At the ML-DFT (r2SCAN) level, CuY5N4O18 (Iba2, #45) (calculated at 300 K) shows an isotopically pure lattice thermal conductivity of 1.36 W/(m K).